Machine-learning estimates, not calculations

## rhombohedral Ga2O3(0001)/Pb2ZrTiO6(110) [perovskite (100)] interface
ML-predicted r2SCAN+rVV10 results
work of separation per unit area: 1.93 J/m2